Predictions of a model fitted to DFT for known or invented materials:

When amorphous Te0.26S0.74 is calculated with ML-r²SCAN+rVV10 (remark: a learned potential made the glass), the Young's modulus (Y) is 13.0 GPa. We ran ML-r²SCAN with hybrid band edges on an amorphous Be0.8Nb0.2O1.3/4H-SiC stack (remark: a learned potential made the glass; this method failed a lab check) and found that its conduction-band offset ΔEc (insulator relative to the semiconductor) is 0.39 eV.